Estimated by a model fitted to DFT

TiN(001) on Ca-terminated orthorhombic perovskite-structured CaTiO3(010) was studied in surrogate r²SCAN+rVV10 (remark: this method failed a lab check: a work of adhesion's change between two substrates), where its work of separation equals 0.95 J/m². Within surrogate r²SCAN+rVV10, P63/mmc Ti(0001) on Fm-3m VH2(110) is found to have a work of separation of 4.02 J/m². Fm-3m Au(100) grown on P-4m2 InGaP2(001) [zincblende (100)] was studied in surrogate r²SCAN+rVV10 (remark: this method failed a lab check: work of separation), where its work of separation equals 1.45 J/m². I4/m Nb21S8(100) grown on P-3m1 TiTe2(0001) was studied in surrogate r²SCAN+rVV10, where its work of separation equals 1.44 J/m².